Rough figures, taken from calculations and perturbed at random

crystal & space group & case & theory & remark & result \\
\hline
HfO2 & Pca21 & O vacancy directly beside substitutional Sr on the Hf site & approximate HSE06 & the host may rearrange around Sr_Hf–v_O(+2) & transition level for +2/0 relative to the VBM 0.14 eV \\
diamond cubic Si & Fd-3m & nearest-neighbor pair of Ga in place of one Si atom and an Au_Si substitution & approximate HSE06 & - & (0/-1) level measured from the valence band maximum 0.15 eV \\